Output of a DFT surrogate for possibly hypothetical materials (not calculations).

At the ML-r²SCAN+rVV10 with HSE06 band edges level, Au (111) bonded to NaF (001) shows an n-SBH of 5.02 eV.
At the ML-r²SCAN level, KHSO4 [I-42d] shows an ε_s of 5.16.
At the ML-r²SCAN and r²SCAN+rVV10 level, Tl5Se2I [I4/mcm] shows an electronic contribution to the dielectric constant of 11.3.
According to ML-r²SCAN with HSE06's shift, amorphous Zr oxynitride with 29% N (remark: a learned potential made the glass; this method failed a lab check) has a predicted band gap energy by the Tauc method of 3.36 eV.
At the ML-HSE06+SOC level, the interface of CdS0.4375Se0.3125Te0.25 with GaSb, pseudomorphic on ZnTe(001) (remark: this method failed a lab check) shows a VBO (CdS0.4375Se0.3125Te0.25 − GaSb) of -1.25 eV.
According to ML-r²SCAN, crystalline ScTiN2/amorphous Al2O3, interfacial oxygen 7 nm⁻² (remark: a learned potential made the glass; this method failed a lab check) has an effective work function of 4.35 eV.
According to an ML model of a learned potential, amorphous Ga0.82Si0.1Sb0.08 alloy has a mass per unit volume of 4.78 g/cm^3.
At the ML-r²SCAN and HSE06 level, CoCa4O6 [Pm] shows an ε_s of 15.1.
At the ML-r²SCAN with HSE06's shift level, a-Al0.59Bi0.32Ta0.09Ox (remark: a learned potential made the glass; this method failed a lab check) shows a predicted band gap energy by the Tauc method of 4.01 eV.
According to ML-HSE06, Al8In23ScP32 [P-42m] has a predicted band gap of 2.13 eV.
At the ML-r²SCAN level, Sr3Co/amorphous Al2O3, interfacial oxygen 4.5 nm⁻² (remark: a learned potential made the glass; this method failed a lab check) shows an effective work function of 3.12 eV.
According to ML-r²SCAN, Al15Cr4Si5Ag12 [P-62m] has a predicted band gap of 0.00 eV.
At the ML-r²SCAN+rVV10 with HSE06 band edges level, cubic ZnSe (110) on cubic ZrO2 (111) shows a VBO (ZnSe − ZrO2) of 2.25 eV.
According to ML-r²SCAN+rVV10, the In2CaS4 (1 1 0) surface [P4122] (from the bulk band edges) has an IP of 6.19 eV.
At the ML-RPBE level, the Mn2ZrP12 (1 0 -1) surface [C2/c] shows a DFT-RPBE adsorption energy E_ads of N of 0.54 eV.
According to ML-r²SCAN+rVV10, a-Si0.37Hf0.36Al0.27Ox (remark: a learned potential made the glass) has a density (d) of 5.11 g/cm^3.